Estimates for ideal, clean interfaces

| crystal | method | remark | ideal work of separation (W<sub>sep</sub>) [J/m²] |
|---|---|---|---|
| cubic TiRu (110) with a tetragonal Sn (101) overlayer | surrogate r²SCAN+rVV10 | - | 2.83 |
| Fm-3m K2S(111) on R-3m Bi2Te2Se(0001) | surrogate r²SCAN+rVV10 | - | 0.23 |
| cubic LaRh<sub>2</sub> (100) with a C15 YRh<sub>2</sub> (100) overlayer | surrogate r²SCAN+rVV10 | - | 4.28 |
| tetragonal SnF<sub>4</sub> (001) with a cubic ZrRh<sub>3</sub> (100) overlayer | surrogate r²SCAN+rVV10 | this method failed a lab check: work of separation | 1.46 |
| cubic GaAs (100) with a cubic PbS (100) overlayer | surrogate r²SCAN+rVV10 | - | 0.77 |
| α-V<sub>3</sub>S (101) with a tetragonal CuAu (101) overlayer | surrogate r²SCAN+rVV10 | - | 2.78 |
| AuCu3-type TmIn<sub>3</sub> (100) with a monoclinic TaS<sub>3</sub> (10-2) overlayer | surrogate r²SCAN+rVV10 | - | 1.52 |
| R-3m Al4C3(0001) on P-3m1 Pd3P2S8(0001) | surrogate r²SCAN+rVV10 | - | 0.27 |